Surrogate-model predictions

estimated HSE06 gives a nearest-neighbor pair of a chromium interstitial and substitutional niobium on the zirconium sublattice in monoclinic ZrO2 (P21/c) (remark: shallow levels aren't counted) a transition level below conduction band (+4/+3) of 3.54 eV. ML-HSE06 gives a complex of P substituting for O and an O_i interstitial in rhombohedral LaAlO3 (R-3c) (remark: shallow levels aren't counted) a transition level below conduction band (+5/+3) of 3.92 eV.